Surrogate-model predictions

According to estimated HSE06 hybrid DFT, Al on Si's site next to Au on Si's site in 4H-SiC [P63mc] has a binding energy (positive if they attract) (Fermi level at mid-gap) of -0.27 eV. At the ML-predicted HSE06 hybrid DFT level, the Cu_i-F_i complex in monoclinic HfO2 [P21/c] shows a binding energy (positive if they attract) (Cu_i(+2) + F_i(0) → Cu_i–F_i(+2)) of 0.57 eV.